Learned estimates of DFT results for possibly hypothetical materials (not first-principles results)

ML-DFT-HSE06 run on NaErS2 (R-3m, No. 166), Mg incorporated on the Na sublattice (MgNa) (remark: further charges may be stable; 4f levels left out) finished: E(0/+1) - E_VBM = 3.22 eV
ML-DFT-HSE06 run on Ba5Ga6O14 (P21/c), Y on Ba's site (remark: further charges may be stable) finished: E(0/+1) - E_VBM = 4.61 eV
ML-DFT-HSE06 run on indium nitride (InN) (P6_3mc, No. 186), Ga incorporated on the N sublattice (GaN) (remark: further charges may be stable) finished: E(0/+1) - E_VBM = 0.62 eV
ML-DD-RSH-CAM run on Sr2TaN3 (C2/c, No. 15), native N interstitial (N_i) (remark: further charges may be stable) finished: E(0/+1) - E_VBM = 1.50 eV
ML-r²SCAN+rVV10 with HSE06 band edges run on Rb2LiNbS4 (Fddd, No. 70), Cl incorporated on the S sublattice (ClS) (remark: further charges may be stable) finished: E(0/+1) - E_VBM = 2.21 eV
ML-r²SCAN+rVV10 with HSE06 band edges run on MgIn2SnAs4 (I-42m, No. 121), Zr incorporated on the In sublattice (ZrIn) (remark: further charges may be stable) finished: E(0/+1) - E_VBM = 0.90 eV
ML-DFT-HSE06 run on CaFe2O4-type strontium scandate, F incorporated on the O sublattice (FO) (remark: further charges may be stable) finished: E(0/+1) - E_VBM = 5.07 eV
ML-r²SCAN with HSE06 band edges run on Ba2PdTiO6 (Fm-3m), Ti on Ba's site (remark: further charges may be stable) finished: E(0/+1) - E_VBM = 1.86 eV